Estimates, from a fitted model

Table. ML-estimated melting point T_m [K].
AsHO2 = 451
CeO (cerium monoxide) = 2909
Ga4Os3 = 1663
Zr3Ni5 intermetallic = 1524
LaSn2 intermetallic = 1461
lithium titanium oxide Li8TiO6 = 1392
rubidium silicide RbSi4 = 1154
rubidium lead oxide Rb2Pb2O3 = 1014
AsCu2HgS4 = 1029
BiBr3ClGdSe = 873
LaIn4 intermetallic = 1116
potassium lanthanum chloride K3LaCl6 = 939
hafnium silicide Hf5Si3 [P63/mcm, #193] = 2777
Ca5ScAs3O12F4 = 1629
NiPd3 intermetallic = 1603
LuGe (lutetium monogermanide) = 1990
Mn2GaSb = 1045
O12SeTm6 = 2181
lanthanum scandium selenide LaScSe3 [Pnma, #62] = 1745
Na2Zn3Te4 = 1096
K2Ba2Cd2NF7 = 1170
potassium praseodymium bromide K3PrBr6 = 914
rubidium gadolinium iodide Rb3GdI6 = 881
Na3TbBr6 = 854